Predictions of a model fitted to DFT

Q: What does ML-HSE06 + spin-orbit coupling give for Si0.28125Ge0.71875/Si0.78125Ge0.21875 on Si0.5625Ge0.4375(001) (remark: this method failed a lab check)?
A: The valence band offset Ev(Si0.28125Ge0.71875) − Ev(Si0.78125Ge0.21875) is 0.43 eV.